Estimates, from a fitted model

# ML-estimated transverse speed of sound [m/s]; ML-estimated thermal conductivity [W/(m K)]; ML-estimated formation enthalpy [eV/atom]; ML-estimated Hill shear modulus [GPa]
Ba<sub>0.92</sub>Ni<sub>4</sub>Sb<sub>9.03</sub>Sn<sub>2.97</sub>: 2392 13 -0.32 42.8
Sm<sub>3</sub>ONTe<sub>2</sub>: 2110 1.7 -2.3 31.7
scandium bromide (ScBr<sub>3</sub>): 1656 1.7 -2.0 10.0
Cu<sub>0.1</sub>Na<sub>0.9</sub>InTe<sub>2</sub>: 1481 0.60 -0.64 11.8
BiS<sub>3</sub>Sc: 2191 1.1 -1.2 24.5
RbDyGe: 1785 1.5 -0.56 15.9
HfK<sub>5</sub>As<sub>3</sub>: 1728 1.0 -0.69 9.7
Al<sub>4</sub>Yb<sub>5</sub>: 2132 3.5 -0.39 28.1